# Output of a DFT surrogate for materials that may not exist (not simulated directly)

## NaDySe2 in R-3m, magnesium incorporated on the dysprosium sublattice (Mg_Dy)
ML-r²SCAN+rVV10 with HSE06 band edges results
remark: further charges may be stable; 4f levels left out
trap level Et − Ev (−1/0): 0.28 eV

## interface of Al0.5Ga0.5As0.5Sb0.5 with InP, coherently strained to (001)-oriented GaSb
ML-HSE06+SOC results
remark: this method failed a lab check
VBO (Al0.5Ga0.5As0.5Sb0.5 relative to InP): 0.47 eV

## non-crystalline Al0.43Ti0.3Hf0.19Zr0.08O1.785
ML-r²SCAN with HSE06's shift results
remark: a learned potential made the glass; this method failed a lab check
predicted Tauc gap: 4.33 eV

## TiSb in P63/mmc
ML-r²SCAN+rVV10, quasi-harmonic to first order results
average linear CTE at room temperature (r2SCAN): 8.7 ppm/K

## P6/mmm TaB2(0001) on P-3m1 La2O2Se(0001)
ML-r²SCAN+rVV10 with HSE06 band edges results
remark: this method failed a lab check
n-type barrier height: 0.84 eV

## Lu2ZrO5 in Cmcm, hafnium incorporated on the lutetium sublattice (Hf_Lu)
ML-r²SCAN with HSE06 band edges results
remark: further charges may be stable
trap level Et − Ev (0/+1): 5.14 eV

## RhPd8Pt2 in C2/m, (20-1) slab
ML-r²SCAN results
electron work function: 4.97 eV

## Ga2O3 in R-3c, N on O's site, in the growth that favours it most
ML-r²SCAN with HSE06 band edges results
remark: further charges may be stable
defect formation energy at mid-gap: 2.60 eV

## CaGa2O4 (calcium gallate) in C2, (11-2) slab, from the bulk band edges
ML-r²SCAN results
VBM depth below vacuum: 7.30 eV

## Mn2IrAu in I4/mmm, (213) slab
ML-r²SCAN results
γ_surf: 1.85 J/m2

## KTe2Se in P-1
ML-r²SCAN+rVV10 results
compression modulus: 17.5 GPa

## Ag2HfF6 in P42/mnm
ML-r²SCAN results
CBM effective mass: 0.59 m_0

## amorphous Y51Al25Si24 oxide
ML-r²SCAN results
remark: a learned potential made the glass
energy of formation (E_form): -3.44 eV/atom

## BAlO3 in P63cm, (11-20) slab
ML-r²SCAN+rVV10 results
VBM depth below vacuum: 7.27 eV

## Cu3Ba4VTe8 in P-42m
ML-r²SCAN+rVV10 results
compression modulus: 35.2 GPa

## Cu2MgSiSe3S in Cm, nickel incorporated on the magnesium sublattice (Ni_Mg)
ML-HSE results
remark: further charges may be stable
trap level Et − Ev (−1/0): 1.20 eV

## Hf3Mn4 in P63/m, Mn migration by the interstitial mechanism, path: the easiest
ML-r²SCAN on a learned potential's paths results
migration energy ΔEm: 0.64 eV

## Sb in Cu at 650 K
ML-r²SCAN results
grain-boundary segregation free energy ΔG_seg: -0.72 eV

## Ta3B2 in P4/mbm, (301) surface
ML-r²SCAN results
electron work function: 4.22 eV

## Au(001)/Zr-terminated CaZrO3(010)
ML-r²SCAN+rVV10 results
remark: this method failed a lab check
ideal work of separation: 1.05 J/m2

## Zr3Rh2Cu2Si4 in Immm
ML-r²SCAN results
Drude plasma energy ħΩ_p: 2.60 eV

## MoPt in Pmma
ML-PBEsol+SOC results
bulk resistivity at room temperature: 19.3 uOhm cm

## Pr5Ga3 in Cm, (021) surface
ML-r²SCAN+rVV10 results
electron work function: 3.02 eV

## amorphous Mg50Si50 oxynitride with 26% N
ML-r²SCAN+rVV10 results
remark: a learned potential made the glass
formation energy relative to the pure elements: -2.48 eV/atom

## YAg2Sn3Se6 in C2/m, (101) slab
an ML model of the study of adsorption in HSE06+D4 (starting from r²SCAN+rVV10's structures) results
H adsorption energy (HSE06+D4): -0.12 eV

## film of orthorhombic NiGe(011) on cubic SrTiO3(100), lattice match 4
ML-r²SCAN+rVV10 with HSE06 band edges results
remark: this method failed a lab check
n-type barrier height: 0.26 eV

## Cu3Au(111)/LiAlO2(100)
ML-r²SCAN+rVV10 with HSE06 band edges results
n-type barrier height: 2.71 eV

## Sc2Pt on GaN(000-1)
ML-r²SCAN results
energy per unit interface area: -0.51 J/m2

## NaGaO2 (sodium gallate) in R-3m
an ML model of an optimally tuned hybrid results
predicted energy gap: 6.34 eV

## Ru(0001) on BaO-ended BaZrO3(001) (cubic perovskite structure)
ML-r²SCAN+rVV10 results
remark: this method failed a lab check
ideal work of separation: 0.81 J/m2

## LiMg4B3N6 in Im-3m, T = 300 K
ML-r²SCAN results
kL (no isotope scattering): 10.8 W/(m K)

## SrCd4O5 in I4/m
ML-HSE results
predicted energy gap: 1.53 eV